Estimates, from a fitted model

This thesis concerns Ga₂O₃SeTl₂, which has an ML-estimated smallest direct gap of 2.90 eV.

The ML-estimated incompressibility of Au₂O (gold(I) oxide) takes the value 92 GPa.

Be0.2Zn0.8O has an ML-estimated bulk modulus K of 160 GPa at room temperature.

Typical value at room temperature, ML-estimated volume per atom V₀ of Tl2As3AgSe6 (space group P21/c): 26.0 Å³/atom

Q: What is the ML-estimated enthalpy of formation ΔH_f of Co₃Te₂?
A: -0.16 eV/atom.

Students should remember that CdCl₆CsFe has an ML-estimated band gap of 2.9 eV.

- trigonal thulium trihydride: ML-estimated volume per atom V₀ ~ 8.87 Å³ per atom

Ge₂H₄N₅Na₃; ML-estimated formation enthalpy; -0.30 eV/atom

Al2Cd4Te2Se5 has an ML-estimated fundamental band gap of approximately 2.25 eV.

It is known that Li₂Se₃Zr has an ML-estimated band gap of 1.62 eV.

For Sr3LuRhO6: ML-estimated zero-frequency dielectric constant ≈ 10.6

Ba₂S₈Sn₃Ti has an ML-estimated band gap E_g of approximately 1.54 eV.